Estimated by a model fitted to DFT

compound  theory  remark  result
film of Ti (0001) on AlAs (111)B  estimated r2SCAN+rVV10  this method failed a lab check: work of separation  work of separation per unit area 3.48 J m-2
Pd (001)–Y-terminated YB2 (0001) interface  estimated r2SCAN+rVV10  this method has passed no lab check, and failed one on pairs that react  interface separation energy 4.55 J m-2
film of Hf2Te (100) on YAlO3 (100)  estimated r2SCAN+rVV10  this method failed a lab check: work of separation  work of separation per unit area 1.5 J m-2
film of Zr (0001) on Ti3InN (111)  estimated r2SCAN+rVV10  -  work of separation per unit area 3.69 J m-2